Machine-learning estimates, not calculations

With ML-predicted r2SCAN+rVV10, we obtain for monoclinic Nb$_2$Se(100) on top of rock-salt lanthanum bismuthide (100) a work of separation of 1.16 J/m².